Surrogate-model predictions

SnO2 in P42/mnm, interstitially diffusing N carrying total charge -3, rutile by ML-r2SCAN => migration barrier 1.48 eV